Crystal & Space group & Theory & Plasma frequency [eV] \\
\hline
MnTi$_3$Se$_6$ & R$\bar{3}$ & ML-r2SCAN meta-GGA & 1.91 \\
NbRh$_5$Zn$_2$ & I4/mmm & ML-r2SCAN meta-GGA & 4.00 \\
Ba$_4$Eu$_3$Dy$_2$Ga$_6$Si$_5$ & P3m1 & ML-r2SCAN meta-GGA & 1.47 \\
Y$_5$Ga$_3$ & P4/ncc & ML-r2SCAN meta-GGA & 1.50 \\
Ag$_6$AuBi & P$\bar{6}$m2 & ML-r2SCAN meta-GGA & 5.30 \\
ZrP$_6$Ga$_6$ & Immm & ML-r2SCAN meta-GGA & 3.46 \\
CrFe$_{14}$Al & P4/mmm & ML-r2SCAN meta-GGA & 3.81 \\
Cs$_5$Fe$_3$ & I4/mcm & ML-r2SCAN meta-GGA & 1.39 \\
Tl$_3$BiTe & P4/nmm & ML-r2SCAN meta-GGA & 2.28 \\
SrCaCu$_{16}$Ni$_8$ & P$\bar{1}$ & ML-r2SCAN meta-GGA & 3.61 \\
Hf$_2$Nb$_2$Zn & I4/mmm & ML-r2SCAN meta-GGA & 4.91 \\
NiAsSe & P21/c & ML-r2SCAN meta-GGA & 3.43 \\